ML-r2SCAN+U and HSE06 gives CrTiTeO6 in P42nm, #102 an electronic permittivity of 5.17.
ML-r²SCAN predicts that the (10-14) surface of ScTaN2 in R-3m has a work function of 2.36 eV.
ML-r²SCAN predicts that a CaGe contact to AlP(001) has an interface energy of 0.05 J/m².
ML-r²SCAN gives the (011) surface of SrNp2N4 in Cmcm an ionization potential of 3.50 eV.